R-3 BiI3(0001) on Fm-3m Rb2TeCl6(111)
functional: ML-r2SCAN+rVV10 with HSE06 band edges
VBM of BiI3 relative to Rb2TeCl6: -0.09 eV

PdS2 (palladium disulfide) (#60)
functional: ML-r2SCAN+rVV10
orientation-averaged linear expansion coefficient α(300 K): 7.8 10⁻⁶/K

Ir host with La solute at T = 600 K
functional: ML-r²SCAN
intergranular segregation free energy: -2.20 eV

Hg2Cd3SeS4 (I-4m2), Cd migration by the interstitial mechanism, charge: 2, path: the easiest
functional: ML-r2SCAN+rVV10 on a learned potential's paths
migration energy barrier: 0.36 eV